Machine-learning estimates for known or invented materials:

Task: estimate the ML-DFT-r2SCAN result for YNi5Al2 [I4/mmm].
Answer: rms electron group velocity at EF 4.22 ×10⁵ m/s

Task: estimate the ML-r2SCAN+rVV10 result for Ba2RhPdIn4 [Amm2].
Answer: rms electron group velocity at EF 5.70 ×10⁵ m/s

Task: estimate the ML-DFT-r2SCAN result for YCaZn [P4/nmm].
Answer: rms electron group velocity at EF 3.36 ×10⁵ m/s

Task: estimate the ML-DFT-r2SCAN result for Ir2Co3Ge [R-3m].
Answer: rms electron group velocity at EF 3.41 ×10⁵ m/s